| Crystal | Symmetry | System | Theory | Remark | Result |
|---|---|---|---|---|---|
| cubic Cs2KCrH6 | Fm-3m | - | ML-r2SCAN meta-GGA | - | magnetic moment per atom 0.000 μB per atom |
| triclinic Sr2Pr3Sn2Sb5O18 | P-1 | - | ML-r²SCAN + SOC | - | α (VB spin splitting) 0.0000 eV Å |
| Mn6F5 | C2/m | - | ML-r2SCAN meta-GGA | - | imaginary part of the interband dielectric function at 1 eV 5.7 |
| Sr2Sc2Se5 | Ima2 | interstitial Sr, in the growth that favours it most | ML-r²SCAN with HSE06 band edges | further charges may be stable | formation energy at the VBM for charge state +2 -0.65 eV |